Estimates from a network trained on simulations for materials that may not exist (not first-principles results).

AlAs(110)/HgMnO3(100) (Pm-3m) heterojunction; ML-r2SCAN+rVV10 with HSE06 band edges; barrier height for holes going from AlAs to HgMnO3 0.79 eV
Si16H24CoN6O12 (P-1); ML-r2SCAN+rVV10; predicted bandgap energy 2.20 eV
tetragonal cobalt gallium boride (Co21Ga2B6) (P4/mmm, #123); ML-r2SCAN; G-modulus 90 GPa
tetragonal AgIn2PSe2 (I-4m2, #119), Sn atom occupying an In lattice site (Sn_In); ML-HSE06 (remark: further charges may be stable); (0/-1) acceptor level above the valence band 1.13 eV
orthorhombic Ba2Ti2GeO8 (Cmm2, #35); ML-r2SCAN; bulk modulus B0 84 GPa
amorphous SiO2/HfO2 with a mixed-oxide dipole layer (75% V, 25% Zr); ML-r2SCAN (remark: a learned potential made the glass; this method failed a lab check; the HfO2 is largely crystalline); threshold voltage shift -0.192 V
In0.8125Ga0.1875As/In0.5Al0.5P grown on In0.625Al0.375As(001); ML-HSE06 with spin–orbit coupling (remark: this method failed a lab check); barrier height for electrons going from In0.8125Ga0.1875As to In0.5Al0.5P 0.77 eV
Pt2Si on an InAs(100) substrate; ML-r2SCAN; interface energy per unit area 0.88 J/m²
Ag (Fm-3m), dilute Ga solute; ML-r2SCAN; solution energy relative to the elemental solute -0.03 eV
HfCr on amorphous ZrO2; ML-r2SCAN (remark: a learned potential made the glass; this method failed a lab check); effective work function 3.71 eV
tetragonal intermetallic FePd3Pt8Rh (P4/mmm, #123), (100) facet; ML-r2SCAN; work function 5.03 eV
amorphous Sb26Ge70S4; ML-r2SCAN+rVV10 (remark: a learned potential made the glass); density 5.46 g/cm3
amorphous Ge29Sb16S55; ML-r2SCAN+D3 (remark: a learned potential made the glass); predicted bandgap without tail states 1.77 eV
amorphous Mg0.65B0.35O0.426N0.5; ML-r2SCAN+rVV10 (remark: a learned potential made the glass); ΔEf -1.83 eV per atom
R-3c LaAlO3(11-20) on I41/a CaWO4(001); ML-r2SCAN+rVV10 (remark: this method failed a lab check); separation work 1.37 J/m²
Y2MoO6 (P42/mnm); ML-r2SCAN+U, without spin-orbit coupling, averaged at 300 K, over all directions; average hole effective mass 2.39 m_0
hexagonal intermetallic Nb5CoGa2 (P6_3/mmc, #194), (10-12) facet; ML-r2SCAN; ΔE_O* (r2SCAN) -2.81 eV
triclinic intermetallic Cu6Au2Al (P1, #1); ML-PBEsol with spin–orbit coupling; resistivity ρ at 300 K 6.8 μΩ cm
rhombohedral yttrium aluminum nitride (Y3AlN4) (R-3m, #166); ML-r2SCAN; electronic dielectric constant 7.56
tetragonal intermetallic PrCr4Al8 (I4/mmm, #139), (107) facet; ML-r2SCAN; surface formation energy 1.59 J/m²
monoclinic magnesium manganese oxide (Mg4MnO5) (P2/c, #13), (010) facet; ML-r2SCAN+U; surface formation energy 1.04 J/m²
CaGeN2(001)/BaAl2O4(10-10) heterojunction, lattice match 2; ML-r2SCAN+rVV10 with HSE06 band edges; barrier height for holes going from CaGeN2 to BaAl2O4 2.21 eV
Cu2HgSiTe4 (I-42m), Li on Hg's site; ML-r2SCAN+rVV10 with HSE06 band edges (remark: further charges may be stable); (0/-1) acceptor level above the valence band 0.02 eV
amorphous As42S58; ML-r2SCAN+D3 (remark: a learned potential made the glass); predicted bandgap without tail states 2.08 eV
tetragonal ordered Si0.5Ge0.5O2 (I4_1/a, #88), interstitial H atom (H_i); ML-HSE06 (remark: further charges may be stable); (+1/0) donor level above the valence band 4.66 eV
Ti2PTe2 (R-3m); an ML model of the bands' velocities (r2SCAN, with PBEsol's spin-orbit correction); Drude plasma frequency calculated with r2SCAN 3.22 eV
ErBi on a Si(111) substrate; ML-r2SCAN with HSE06 band edges (remark: this method failed a lab check; 4f levels left out); Schottky barrier to the conduction band 0.39 eV
Ca3Sc6Cu10Sb11Te10 (Cm), (010) surface; ML-PBEsol; work function 4.40 eV
tetragonal intermetallic Co3Pd (I4/mmm, #139), (116) facet; ML-r2SCAN; surface formation energy 2.08 J/m²
YCuS2(100)/KBr(100) heterojunction; ML-r2SCAN+rVV10 with HSE06 band edges; barrier height for holes going from YCuS2 to KBr 1.68 eV
ThO2(110)–Pd(001) interface; ML-r2SCAN+rVV10 (remark: this method failed a lab check); ideal work of separation (W_sep) 1.42 J/m²
Be7O8 (Fm-3m); ML-r2SCAN+U; G-modulus 137 GPa